ML-PBEsol+SOC gives palladium tin hydride (Pd₃SnH) (Pm3̄m) a bulk resistivity at room temperature of 23.5 μΩ-cm. ML-r²SCAN gives a neutral vacancy on the Sr sublattice (V_Sr) in HfRuRhSr intermetallic (F4̄3m) (Sr-rich) a formation energy of 1.63 eV. ML-r2SCAN+rVV10 gives the Pt (111)–NiSi (210) interface (remark: this method failed a lab check) a separation work of 4.07 J m-2. ML-r2SCAN+rVV10 gives lithium tin oxide (Li₂Sn₂O₃) (Fdd2) a predicted band gap of 1.42 eV. ML-HSE predicts that the (112) face of barium manganese bismuth arsenide (BaMn₂BiAs) (I4mm) (from the bulk band edges) has an ionisation energy of 4.03 eV. ML-r2SCAN+rVV10 gives Pm-3m YB6(111) on P63/mmc BN(0001) (remark: this method failed a lab check) an ideal work of separation (W_sep) of 0.36 J m-2. ML-r2SCAN with HSE06 band edges predicts that a Na antisite on the Nb site (Na_Nb) in ordered NaTa₀.₂₅Nb₀.₇₅O₃ (P3₁) (remark: further charges may be stable) has a (+1/0) donor level above the valence band of 1.54 eV. ML-r2SCAN with hybrid band edges predicts that amorphous Ge0.9Ga0.1O1.95 on GaN (remark: a learned potential made the glass; this method failed a lab check) has a conduction band step from GaN to Ge₀.₉Ga₀.₁O₁.₉₅ of 0.90 eV. ML-r2SCAN with HSE06 band edges gives an AuGa contact to CdZnTe₂ (001) (remark: this method failed a lab check) a Schottky barrier height for electrons of 0.63 eV. ML-r2SCAN with HSE06 band edges predicts that a manganese-for-hydrogen substitution in CdCO₃·H₂O (C2/c, no. 15) (under the most favorable growth conditions for the defect) (remark: further charges may be stable) has an E_form (EF at midgap) of 0.89 eV. ML-r2SCAN with HSE06's shift gives a-Ge–Te–Se (13 at.% Ge, 28 at.% Te and 59 at.% Se) (remark: a learned potential made the glass; this method failed a lab check) a predicted E_Tauc of 1.09 eV. ML-r2SCAN+rVV10 gives C₂₄H₄₀N₂B₂ (P2/m) an electron effective mass m* of 4.5 m_e. ML-r2SCAN+rVV10 gives calcium zinc oxide (CaZn₄O₅) (Cmc2₁) an electron effective mass m* of 0.28 m_e. ML-r²SCAN gives the (010) face of Ca₄CoSn₈ intermetallic (Pmm2) an adsorption energy E_ads of O at the r2SCAN level of -1.20 eV. an ML model of the study of a defect (r2SCAN, against HSE06's band edges) gives a native O interstitial (Oᵢ) in lutetium tantalum oxide (LuTaO₄) (P2/c) (remark: further charges may be stable) a defect formation energy at mid-gap under the most favorable growth conditions of 2.20 eV. ML-HSE gives Sr3Ga2Sb4 (C2/m) a predicted band gap of 0.00 eV.